Properties predicted by machine learning for possibly hypothetical materials (not simulated directly):

[ML-r²SCAN+rVV10 with HSE06 band edges] film of P-6m2 MoP(0001) on I4/mmm SnF4(001) (remark: this method failed a lab check): electron injection barrier = 0.1 eV
[ML-r²SCAN+rVV10 with HSE06 band edges] film of Fm-3m LaBi(100) on Fm-3m NaCl(100), fit 2 (remark: this method failed a lab check): electron injection barrier = 2.1 eV
[ML-r²SCAN+rVV10 with HSE06 band edges] film of Fm-3m TiC(100) on Pnma BaCu2S2(001) (remark: this method failed a lab check): electron injection barrier = 1.5 eV
[ML-r²SCAN+rVV10 with HSE06 band edges] film of R-3m Bi(01-12) on P63/m Si3N4(10-10) (remark: this method failed a lab check): electron injection barrier = 4.0 eV
[ML-r²SCAN+rVV10 with HSE06 band edges] film of I4/mmm NbGa3(101) on Pa-3 PtP2(100), fit 3 (remark: this method failed a lab check): electron injection barrier = 1.0 eV
[ML-r²SCAN+rVV10 with HSE06 band edges] film of P63/mmc Ti2AlN(10-10) on Fm-3m MnO(100) (remark: this method failed a lab check): electron injection barrier = 0.8 eV
[ML-r²SCAN+rVV10 with HSE06 band edges] film of P4/nmm ZrS(001) on F-43m SiGe(110) (remark: this method failed a lab check): electron injection barrier = 0.9 eV
[ML-r²SCAN+rVV10 with HSE06 band edges] film of I4/mmm NbGa3(101) on R-3m CuFeO2(01-12) (remark: this method failed a lab check): electron injection barrier = 0.8 eV
[ML-r²SCAN+rVV10 with HSE06 band edges] film of Fm-3m NbC(100) on R-3c CaCO3(10-14) (remark: this method failed a lab check): electron injection barrier = 2.9 eV
[ML-r²SCAN+rVV10 with HSE06 band edges] film of P21/m ZrTe3(10-1) on Pnma NaMgF3(010) (remark: this method failed a lab check): electron injection barrier = 4.5 eV
[ML-r²SCAN+rVV10 with HSE06 band edges] film of Pm-3m NdCd(100) on P212121 BaSiO3(001) (remark: this method failed a lab check; 4f levels left out): electron injection barrier = 0.7 eV
[ML-r²SCAN+rVV10 with HSE06 band edges] Cmcm VB(010) on F-43m SiGe(110) (remark: this method failed a lab check): electron injection barrier = 0.8 eV
[ML-r²SCAN+rVV10 with HSE06 band edges] film of Fm-3m InTe(100) on P4/nmm AgLaOS(001) (remark: this method failed a lab check): electron injection barrier = 1.9 eV
[ML-r²SCAN+rVV10 with HSE06 band edges] film of P4/mbm Nb3B2(100) on F-43m BP(110) (remark: this method failed a lab check): electron injection barrier = 1.2 eV
[ML-r²SCAN+rVV10 with HSE06 band edges] Fm-3m Co2FeSi(111) on R-3c Al2O3(0001) (remark: this method failed a lab check): electron injection barrier = 4.0 eV
[ML-r²SCAN+rVV10 with HSE06 band edges] film of Fm-3m Au(111) on I4/m Ba2CaWO6(112) (remark: this method failed a lab check): electron injection barrier = 1.3 eV
[ML-r²SCAN+rVV10 with HSE06 band edges] film of Pm-3m Sc3InN(110) on Pnma Ca2Si(001) (remark: this method failed a lab check): electron injection barrier = 0.4 eV
[ML-r²SCAN+rVV10 with HSE06 band edges] film of Fm-3m LuS(100) on I-42d CuAlSe2(101) (remark: this method failed a lab check): electron injection barrier = 0.7 eV
[ML-r²SCAN+rVV10 with HSE06 band edges] film of Ibam V6Si5(010) on P4/nmm BiOF(001) (remark: this method failed a lab check): electron injection barrier = 0.5 eV
[ML-r²SCAN+rVV10 with HSE06 band edges] film of P63/mmc Re(0001) on P4/nmm BiOF(001) (remark: this method failed a lab check): electron injection barrier = 0.7 eV
[ML-r²SCAN+rVV10 with HSE06 band edges] Fm-3m Ac(100) on Pm-3m BaSnO3(110), fit 3 (remark: this method failed a lab check): electron injection barrier = -0.8 eV
[ML-r²SCAN+rVV10 with HSE06 band edges] film of P63/mmc Ti3Al(10-10) on Pnma BaSi2O5(100) (remark: this method failed a lab check): electron injection barrier = 0.8 eV
[ML-r²SCAN+rVV10 with HSE06 band edges] film of P63/mmc Re(10-10) on I41/a BaMoO4(001) (remark: this method failed a lab check): electron injection barrier = 1.0 eV
[ML-r²SCAN+rVV10 with HSE06 band edges] Fm-3m TiN(100) on P21/c HfO2(10-1), fit 3 (remark: this method failed a lab check): electron injection barrier = 1.4 eV